Formula & Space group & Case & Method & Remark & Result \\
\hline
NiSnO3 & R-3 & N on O's site & ML-r2SCAN with HSE06 band edges & further charges may be stable & ε(1+/0) − E$_{v}$ 0.9 eV \\
amorphous Y$_{50}$C$_{13}$N$_{12}$H$_{25}$ (ρ = 2.066 g/cm³) & - & - & ML-r2SCAN+rVV10 & a learned potential made the glass & formation energy E$_{f}$ -0.8 eV/atom \\
Co(0001) on SrF2(111) (fluorite structure) & - & - & ML-r2SCAN+rVV10 with HSE06 band edges & - & electron barrier height 3.5 eV \\
1L GaTe on a VS$_{2}$ electrode & - & - & ML-r2SCAN+rVV10 & - & work per unit area to rigidly separate the interface 0.3 J/m2 \\
AlGaSb$_{2}$(110) covered by Pd$_{3}$B & - & - & ML-r²SCAN & - & interfacial energy -0.2 J/m2 \\
triclinic BaCuP$_{2}$O$_{7}$ & P$\bar{1}$ & for T = 300 K & ML-r²SCAN & - & lattice thermal conductivity κ$_{pure}$ of isotopically pure material 2.1 W/(m K) \\
rhombohedral InSi$_{2}$Ni$_{8}$Ag & R3 & - & ML-r²SCAN & - & Drude plasma frequency 2.9 eV \\
1L BiOCl on an IrO$_{2}$(110) electrode & - & - & ML-r2SCAN+rVV10 & - & work per unit area to rigidly separate the interface 0.8 J/m2 \\